Machine-learning estimates, not calculations

estimated r²SCAN+rVV10 gives a L12 NbIr3 (110)/tetragonal iron platinum (001) junction an ideal work of separation (W_sep) of 5.4 J/m^2.
estimated r²SCAN+rVV10 gives P-421c Pd4Se(110) on C2/c Nb2O5(100) (remark: this method failed a lab check: work of separation) an ideal work of separation (W_sep) of 1.3 J/m^2.
estimated r²SCAN+rVV10 predicts that a hexagonal thulium (0001)/hexagonal Ti2InN (10-10) junction has an ideal work of separation (W_sep) of 2.4 J/m^2.
estimated r²SCAN+rVV10 gives F-43m BAs(100) on Fm-3m SrS(100) an ideal work of separation (W_sep) of 0.4 J/m^2.
estimated r²SCAN+rVV10 predicts that Pm-3m NbIr3(100) on Pm-3m MgAu(111) has an ideal work of separation (W_sep) of 3.6 J/m^2.
estimated r²SCAN+rVV10 gives a monoclinic tantalum diantimonide (10-1)/rhombohedral KLaTe2 (10-14) junction (remark: this method failed a lab check: work of separation) an ideal work of separation (W_sep) of 0.4 J/m^2.
estimated r²SCAN+rVV10 gives an antiperovskite K3OI (100)/monoclinic bismuth vanadate (010) junction an ideal work of separation (W_sep) of 1.6 J/m^2.
estimated r²SCAN+rVV10 predicts that a cubic rubidium hexachlorotellurate (110)/tetragonal InGaAs2 (100) [zincblende (110)] junction has an ideal work of separation (W_sep) of 0.3 J/m^2.
estimated r²SCAN+rVV10 gives a CsCl-type YbPd (111)/bcc chromium (111) junction an ideal work of separation (W_sep) of 2.8 J/m^2.
estimated r²SCAN+rVV10 gives C2/m TiO(001) on Pcca BiGaO3(001) (remark: this method failed a lab check: work of separation) an ideal work of separation (W_sep) of 2 J/m^2.
estimated r²SCAN+rVV10 predicts that Fd-3m LaRu2(110) on Pm-3m YMg(110) has an ideal work of separation (W_sep) of 2.9 J/m^2.
estimated r²SCAN+rVV10 gives a bcc tungsten (100)/hexagonal niobium nitride (10-10) junction an ideal work of separation (W_sep) of 4 J/m^2.
estimated r²SCAN+rVV10 predicts that a hexagonal tantalum disilicide (0001)/α-Pt2Si (101) junction has an ideal work of separation (W_sep) of 3.6 J/m^2.
estimated r²SCAN+rVV10 predicts that a monoclinic strontium pyroborate (101)/rhombohedral neodymium aluminate (10-14) junction has an ideal work of separation (W_sep) of 1 J/m^2.
estimated r²SCAN+rVV10 gives a hexagonal nickel antimonide (10-11)/cubic scandium monosulfide (100) junction an ideal work of separation (W_sep) of 1.8 J/m^2.
estimated r²SCAN+rVV10 gives a fcc nickel (100)/cubic magnesium ditelluride (100) junction (remark: this method failed a lab check: work of separation) an ideal work of separation (W_sep) of 1.8 J/m^2.